Machine-learning estimates for real and hypothetical materials (not calculations)

[ML-r²SCAN] Mg7TiIrRh3 (Pm): interband imaginary permittivity ε″ at 2 eV = 20
[ML-r²SCAN] AgTa3S6 (P63/mcm): interband imaginary permittivity ε″ at 2 eV = 1.5
[ML-r²SCAN] tetragonal BGa₂Ru₂Sr (P4/mmm): interband imaginary permittivity ε″ at 2 eV = 11
[ML-r²SCAN] tetragonal InPt₉Sb₂ (P4/mmm): interband imaginary permittivity ε″ at 2 eV = 39